Machine-learning estimates for real and hypothetical materials (not calculations).

Compound; Symmetry; Case; Method; Remark; Result
ordered HgTe0.25Se0.75; No. 186; Se-site vacancy, in the growth environment that most promotes this defect; ML-r2SCAN+rVV10 with HSE06 band edges; further charges may be stable; midgap formation energy 0.45 eV
Zn3CaO4; No. 8; substitutional Ga impurity at the Zn site; an ML model of the study of a defect (r2SCAN, against HSE06's band edges); further charges may be stable; defect formation enthalpy at mid-gap E_F under the growth conditions most favourable to the defect -1.26 eV
Cd3SiO4F2; No. 62; substitutional S impurity at the F site; an ML model of the study of a defect (r2SCAN, against HSE06's band edges, with one trapped carrier's self-interaction removed); further charges may be stable; defect formation enthalpy at mid-gap E_F under the growth conditions most favourable to the defect 1.91 eV
Sr4GdBiO8; P2/m; Bi on Sr's site, in the growth that favours it most; ML-r2SCAN with HSE06 band edges; further charges may be stable; midgap formation energy 0.18 eV
GaPdTlF6; No. 2; substitutional Fe impurity at the Pd site, in the growth environment that most promotes this defect; ML-r2SCAN with HSE06 band edges; further charges may be stable; midgap formation energy 1.12 eV
Ca3CdO4; P4/mmm; Cl on O's site; an ML model of the study of a defect (r2SCAN+rVV10, against HSE06's band edges); further charges may be stable; defect formation enthalpy at mid-gap E_F under the growth conditions most favourable to the defect 1.47 eV
Mg4Ta2O9; P-3c1; interstitial Al; an ML model of the study of a defect (r2SCAN, against HSE06's band edges); further charges may be stable; defect formation enthalpy at mid-gap E_F under the growth conditions most favourable to the defect -0.57 eV
TiSi2-type Al2Ru; -; substitutional Ni impurity at the Al site, in the growth environment that most promotes this defect; ML-r2SCAN with HSE06 band edges; further charges may be stable; midgap formation energy 1.28 eV
LiCuCO3; P21/c; N on O's site, in the growth that favours it most; ML-r2SCAN with HSE06 band edges; further charges may be stable; midgap formation energy 1.72 eV
ZnBeTeSe; No. 160; H interstitial; an ML model of the study of a defect (r2SCAN, against HSE06's band edges); further charges may be stable; defect formation enthalpy at mid-gap E_F under the growth conditions most favourable to the defect 1.53 eV
SnAg2SrSe4; No. 23; substitutional O impurity at the Se site, in the growth environment that most promotes this defect; ML-r2SCAN+rVV10 with HSE06 band edges; further charges may be stable; midgap formation energy 1.06 eV
KAlC2N4; No. 118; K-site vacancy, in the growth environment that most promotes this defect; ML-r2SCAN with HSE06 band edges; further charges may be stable; midgap formation energy 0.86 eV
Ca3InSe4Cl; I4/mcm; Se vacancy, in the growth that favours it most; ML-r2SCAN+rVV10 with HSE06 band edges; further charges may be stable; midgap formation energy 1.32 eV
Al5Y3O12; No. 230; Al-site vacancy, in the growth environment that most promotes this defect; ML-r2SCAN with HSE06 band edges; further charges may be stable; midgap formation energy 2.98 eV
V2Ti2GaS8; No. 44; Ti-site vacancy, in the growth environment that most promotes this defect; ML-r2SCAN+rVV10 with HSE06 band edges; further charges may be stable; midgap formation energy 1.88 eV
MgP2O6; No. 15; substitutional Zn impurity at the Mg site, in the growth environment that most promotes this defect; ML-r2SCAN with HSE06 band edges; further charges may be stable; midgap formation energy 0.01 eV